Estimates, from a fitted model

Columns: ML-estimated Young's modulus [gigapascals]; ML-estimated bulk modulus B [GPa]
TeGe0.88Sn0.12 | 48.6 35.1
PdPtS3 | 74 56
CaAl1.96P0.04 (Fd-3m) | 91 62
Co3Ce2Ge9 | 148 104
CoSrGe | 68 38.6
Zr3N3.95As0.05 | 310 212
VNbN (Im-3m) | 360 260
Nb0.2Ti0.8B1.97 | 573 251
TaDy3Se7 | 82 65
Ga2.77Ge0.23Fe (P42/mnm) | 173 101
Rh0.05Ru0.95B1.97 | 368 285
MnLu3SbO8 | 187 172
Ti0.5Hf0.5N | 427 272
Ta0.5076V0.0324Co0.3Al0.16 | 202 206
SnC0.9967P0.0203B0.015 | 198 129
Zr0.15Hf0.85C0.967 | 436 238
Cu6LiGe6 | 118 96
Cu0.9Ni0.1 (Fm-3m) | 150 145
Mn2.025Zn0.675Ge | 144 89
SnGeS4 | 31.9 19.3
Fe6O | 177 152
Al1.32Pt2.68 | 209 229
La0.67Pt0.33 | 48.8 55
Y2NbTaO8 | 186 168